Surrogate-model predictions

{"formula": "film of P-42_1c Pd4Se(100) on Fm-3m Ni(111)", "xc": "ML-r²SCAN+rVV10", "work of separation [J/m²]": 3.45}
{"formula": "film of Fm-3m ThN(111) on R-3m AgScO2(0001)", "xc": "ML-r²SCAN+rVV10", "remark": "this method failed a lab check: work of separation", "work of separation [J/m²]": 2.3}
{"formula": "Fm-3m NiSi2(111) on Im-3m Cs(110)", "xc": "ML-r²SCAN+rVV10", "work of separation [J/m²]": 1}
{"formula": "film of P6/mmm NbAu2(10-11) on 4H SiC(10-10)", "xc": "ML-r²SCAN+rVV10", "remark": "this method failed a lab check: work of separation", "work of separation [J/m²]": 3.1}
{"formula": "film of P6_3/mmc Zn(10-10) on Fm-3m Al(100)", "xc": "ML-r²SCAN+rVV10", "work of separation [J/m²]": 1.59}
{"formula": "film of I4/mmm MoSi2(001) on P6_3/mmc Ta2AlC(0001)", "xc": "ML-r²SCAN+rVV10", "work of separation [J/m²]": 4.85}
{"formula": "Pnnm CrB4(001) on R-3m CdCN2(01-12)", "xc": "ML-r²SCAN+rVV10", "remark": "this method failed a lab check: work of separation", "work of separation [J/m²]": 1.77}
{"formula": "film of P6_3/mmc NiSb(10-10) on Fd-3m MgIn2S4(100)", "xc": "ML-r²SCAN+rVV10", "remark": "this method failed a lab check: work of separation", "work of separation [J/m²]": 0.54}
{"formula": "P21/m TiS3(10-1) on P42/mnm ZnF2(110)", "xc": "ML-r²SCAN+rVV10", "work of separation [J/m²]": 0.41}
{"formula": "R-3m Bi2Te2S(0001) on F-43m CuI(111)A", "xc": "ML-r²SCAN+rVV10", "work of separation [J/m²]": 0.38}
{"formula": "film of P2_13 CoSi(100) on P6/mmm YB2(11-20)", "xc": "ML-r²SCAN+rVV10", "work of separation [J/m²]": 2.66}
{"formula": "film of Fm-3m CaF2(111) on R-3m GeSb2Te4(0001)", "xc": "ML-r²SCAN+rVV10", "work of separation [J/m²]": 0.22}
{"formula": "film of I-42m Cu2CdSiTe4(001) on Fd-3m Si(100)", "xc": "ML-r²SCAN+rVV10", "work of separation [J/m²]": 1.1}
{"formula": "Mg(0001)/Mo2N(100)", "xc": "ML-r²SCAN+rVV10", "remark": "this method has passed no lab check, and failed one on pairs that react", "work of separation [J/m²]": 2.33}
{"formula": "film of Fm-3m ThP(100) on F-43m GaAs(100)", "xc": "ML-r²SCAN+rVV10", "remark": "this method failed a lab check: work of separation", "work of separation [J/m²]": 1.62}
{"formula": "Fm-3m Li3Sb(100) on Fm-3m MgS(100)", "xc": "ML-r²SCAN+rVV10", "work of separation [J/m²]": 0.59}